Machine-learning estimates, not calculations

With ML-HSE06, we obtain for a S_C substitution beside substitutional Cl on the C sublattice in 4H-SiC (remark: shallow levels aren't counted) a transition level above valence band (+4/+3) of 1.08 eV.
With ML-estimated HSE06, we obtain for Mo on the Hf sublattice as a nearest neighbour of Cr at an interstitial site in monoclinic HfO2 a binding energy (attraction positive) for Mo_Hf(+1) + Cr_i(+2) → Mo_Hf–Cr_i(+3) of -0.12 eV.